# ML estimates for known or invented materials (not calculations)

At the ML-r2SCAN+rVV10 level, CdSe(0001)A (P6$_{3}$mc) on top of Na$_{2}$O(111) (Fm-3m) (remark: this method failed a lab check) shows a W$_{sep}$ of 0.75 J/m2. According to ML-r2SCAN+rVV10, CuAu$_{3}$(100) (Pm-3m) on top of In$_{2}$S$_{3}$(001) (I4$_{1}$/amd) (remark: this method failed a lab check) has a W$_{sep}$ of 1.22 J/m2. According to ML-r2SCAN+rVV10, P-3m1 Rb2PtC2(10-10) on Pnma GeS(100), fit 2 (remark: this method failed a lab check) has a W$_{sep}$ of 0.31 J/m2. According to ML-r2SCAN+rVV10, Y$_{3}$TaO$_{7}$(100) (C222$_{1}$) on top of SrF$_{2}$(110) (Fm-3m) (remark: this method failed a lab check) has a W$_{sep}$ of 1.39 J/m2. At the ML-r2SCAN+rVV10 level, Ti(0001) (P6$_{3}$/mmc) on top of HfZrO$_{4}$(001) (P-1) [baddeleyite (001)] (remark: this method failed a lab check) shows a W$_{sep}$ of 3.15 J/m2. At the ML-r2SCAN+rVV10 level, PtCoO$_{2}$(01-12) (R-3m) on top of HfW$_{2}$(111) (Fd-3m) (remark: this method failed a lab check) shows a W$_{sep}$ of 4.42 J/m2. At the ML-r2SCAN+rVV10 level, SrHg(111) (Pm-3m) on top of LuMg(110) (Pm-3m) (remark: this method failed a lab check) shows a W$_{sep}$ of 1.66 J/m2. At the ML-r2SCAN+rVV10 level, NbP(001) (I4$_{1}$md) on top of Hf$_{2}$Si(211) (I4/mcm) (remark: this method failed a lab check) shows a W$_{sep}$ of 4.26 J/m2.